Approximate values: calculated results with some random noise added.

[approximate r2SCAN] The upper bound to the energy barrier for migration in three dimensions for Zn diffusing interstitially in YF₃ (yttrium fluoride) (#62, orthorhombic, q = +2) is 1.9 eV.
The approximate PBE0 ε(0/+1) − E_v for B replacing Si (B_{Si}) in quartz (silica) (#154) is 0.6 eV.
This section concerns Ga in place of Ge or Si at the interface of Ge on Si(110) (1.59×10¹⁴ per cm²), whose solute segregation energy ΔE_seg referenced to a bulk-like site in Si in approximate HSE06 is -0.55 eV.
Turning to Cl diffusing interstitially in ZrSiO₄ (zirconium silicate) (#141, zircon-type, q = -1) (remark: In r2SCAN a form with the displaced host atom further from the guest, or the host further rearranged, lies up to 0.5 eV below the lowest compact form), the approximate HSE06 migration barrier along [0 0 1] amounts to about 0.11 eV.
In the approximate HSE06 description of Ga on Hf's site next to Y on Hf's site in HfZrO4 (Pc, an ordered alloy) (remark: the host may rearrange around Ga_Hf–Y_Hf(+1); the host may rearrange around Ga_Hf–Y_Hf(0)), the donor ionization energy (0/+1) is about 4.43 eV.
Modelling a pair made of a Ga-on-As antisite and N replacing As (Ga_{As}–N_{As}) in zincblende gallium arsenide (#216) with approximate r2SCAN, one finds that the E_b (positive means attraction) for Ga_{As}⁰ + N_{As}⁰ -> (Ga_{As}–N_{As})⁰ is 0.0 eV.
Approximate HSE06 predicts the E_b (positive means attraction) for C_{Ga}⁺¹ + V_{Ga}⁻² -> (C_{Ga}–V_{Ga})⁻¹ for a pair made of C replacing Ga and a Ga vacancy (C_{Ga}–V_{Ga}) in wurtzite gallium nitride to be 2.3 eV.
For a pair made of N replacing O and S replacing O (N_{O}–S_{O}) in wurtzite zinc oxide (remark: N_O–S_O can rearrange into a lower defect), the approximate PBE0 ε(0/+1) − E_v is 0.90 eV.
In the approximate r2SCAN description of Au migration by the vacancy mechanism in Rh (Fm-3m, fcc, on Rh's site, paired with a vacancy of Rh), the solute-vacancy binding energy (positive = attractive) is about 0.22 eV.
The energy to transfer the dopant from the GaAs interior to the interface obtained with approximate r2SCAN for a substitutional Mn impurity (Ga or In site) at the In₀.₂₅Ga₀.₇₅As/GaAs(001) interface (2D concentration of 1.56×10¹⁴ atoms per cm²) is about -0.24 eV.
Our approximate HSE06 estimate of the E_b (positive means attraction) for neutral pair from neutral constituents for Be on Al's site next to Te on As's site in zinc-blende AlAs (F-43m) is about 2.94 eV.
Approximate r2SCAN with HSE06 band edges | Ta₃Sb on an AlN(0001) substrate (remark: this method failed its lab check) | n-type Schottky barrier | 2.18 eV
Checked the approximate r2SCAN+rVV10 with HSE06 band edges conduction band offset (HfGeO₄ relative to Ge) for HfGeO₄(001)/Ge(111) and got about 2.04 eV.
With approximate HSE06, the highest TS energy among impurity hops for Ge migration by the vacancy mechanism in GaAs (F-43m, zinc-blende, on Ga's site, paired with a vacancy of Ga, charge -2) is about 2.36 eV.
Modelling an interstitial lithium impurity at the film-substrate interface of Si₀.₇₅Ge₀.₂₅ on Si(110) (2D concentration of 1.19×10¹⁴ atoms per cm²) (remark: the alloy is an ordered stand-in) with approximate HSE06, one finds that the solute segregation energy ΔE_seg referenced to a bulk-like site in Si is -0.07 eV.
